Output of a DFT surrogate for possibly hypothetical materials (not calculations)

Formula  Symmetry  System  Functional  Remark  Result
Si2OP2  Cmc21, orthorhombic  -  ML-hybrid DFT (HSE06)  -  high-frequency dielectric constant ε_∞ 5.69
Ti2Cu3Pt3  Pmmm, orthorhombic  (001)-oriented surface  ML-DFT (r2SCAN)  -  r2SCAN-calculated hydrogen adsorption energy ΔE_H -0.55 eV
Zr8C3ON3  R-3m, rhombohedral  -  ML-DFT (r2SCAN)  -  plasma frequency 3.70 eV
Nb2InPd7  I4/m, tetragonal  -  ML-DFT (r2SCAN)  -  plasma frequency 3.11 eV
P-3m1 PdTe2(0001) on F-43m CdS(100)  -  -  ML-r2SCAN+rVV10 with HSE06 band edges  this method failed a lab check  n-SBH 0.93 eV
La2Al3Zn3Rh2  Cm, monoclinic  -  ML-DFT (r2SCAN)  -  electrical resistivity at 300 K 55 micro-ohm cm
K2Se2O7  C2/c, monoclinic  -  ML-DFT (r2SCAN)  -  high-frequency dielectric constant ε_∞ 2.46
tetragonal RuO2(101)/cubic ZrN(100)  -  -  ML-r2SCAN+rVV10  this method failed a lab check  W_sep 3.27 J m-2
EuMoO4F  P21/c, monoclinic  -  ML-DFT (r2SCAN)  -  modulus of elasticity in shear 35.2 GPa
amorphous Si87Co13 oxide  -  -  ML-DFT (r2SCAN)  a learned potential made the glass  static relative permittivity 4.20
In0.25Ga0.75As/In0.25Al0.75As0.625P0.375 on InP(001)  -  -  ML-HSE06 + spin-orbit coupling  this method failed a lab check  conduction band step from In0.25Ga0.75As to In0.25Al0.75As0.625P0.375 0.59 eV
amorphous Ga18Si21Se47S14  -  -  ML-r2SCAN+rVV10  a learned potential made the glass  Young's modulus 24.7 GPa
Zn3Te2  P21/m, monoclinic  (001)-oriented surface  ML-DFT (r2SCAN)  -  r2SCAN-calculated fluorine adsorption energy ΔE_F -0.14 eV
ZnGa2Te4  I-4, tetragonal  aluminum-on-zinc substitution  ML-r2SCAN+rVV10 with HSE06 band edges  further charges may be stable  trap level E_t − E_v (0/+) 1.77 eV
Na3BP2  P21/c  Sc on B's site, in the growth that favours it most  ML-r2SCAN with HSE06 band edges  further charges may be stable  midgap formation energy 1.95 eV
PtGeO4  Fdd2  -  ML-r2SCAN+rVV10  -  modulus of elasticity in shear 108 GPa